Properties predicted by machine learning for known or invented materials (not simulated directly):

Q: What does ML-r2SCAN+rVV10 give for amorphous germanium-antimony-tellurium (24 at.% Ge, 18 at.% Sb and 58 at.% Te) (remark: a learned potential made the glass)?
A: The Young's modulus is 23.4 GPa.

Q: What does ML-r2SCAN+rVV10 give for Cr2IrSe5 (C2/c)?
A: The bulk modulus is 86 GPa.

Task: estimate the ML-r2SCAN meta-GGA result for largely disordered VZr on an amorphous HfSiO₄ substrate (remark: a learned potential made the glass).
Answer: unrelaxed work of separation 3.20 J/m²

Q: What does ML-r2SCAN with HSE06 band edges give for the YH₂/6H-SiC(0001) metal-semiconductor junction (remark: this method failed a lab check)?
A: The electron barrier is 0.71 eV.

Task: estimate the ML-r2SCAN meta-GGA result for the (100) surface of Lu4As2O3S6 (Iba2).
Answer: surface energy 0.56 J/m2

Q: What does an ML model of the study of a defect (r2SCAN, against HSE06's band edges, with one trapped carrier's self-interaction removed) give for C on N's site in Zn3Ga4Al3Ge3N13 (P63) (remark: further charges may be stable)?
A: The defect's formation energy in mid-gap, under the growth that favours it is 2.16 eV.

Q: What does ML-r2SCAN+rVV10 with HSE06 band edges give for sulfur on the germanium site (S_{Ge}) in GeRuS₃ (P2₁/c, No. 14) (growth conditions giving the lowest defect formation energy) (remark: further charges may be stable)?
A: The formation energy with Fermi level in mid gap is 2.37 eV.

Q: What does an ML model of a dielectric-dependent hybrid + SOC give for LaInO₃/Sr₀.₅Ba₀.₅HfO₃, (001) orientation, at the in-plane lattice constant of CaZrO₃ (remark: this method failed a lab check)?
A: The hole barrier from the first layer into the second is 0.70 eV.